Approximate values from a learned model for possibly hypothetical materials (not first-principles results).

Q: What does ML-r2SCAN+U give for ScIn$_3$Ni$_4$O$_{12}$ [P4/mmm]?
A: The plasma frequency is 1.86 eV.

Q: What does ML-HSE06 hybrid DFT give for amorphous Si67O26Sc7 oxide (remark: a learned potential made the glass)?
A: The estimated gap with tail states is 6.08 eV.